Machine-learning estimates, not calculations

Within estimated r2SCAN+rVV10, Fm-3m PtIn2(111) on Pm-3m NdCd(100) is found to have a work of separation per unit area of 2.49 J/m².
Within estimated r2SCAN+rVV10, a tetragonal TiAl$_3$(112)/L12 ScRh$_3$(110) junction is found to have a work of separation per unit area of 4.62 J/m².